At the ML-r2SCAN+rVV10 level, a SrAl₂SiN₄(010) slab (Pmn2₁) shows an E_vac − E_VBM of 3.25 eV. According to ML-DFT (r2SCAN), the (11-20) surface of ScSr4C2N (R3m) has an E_vac − E_VBM of 2.24 eV.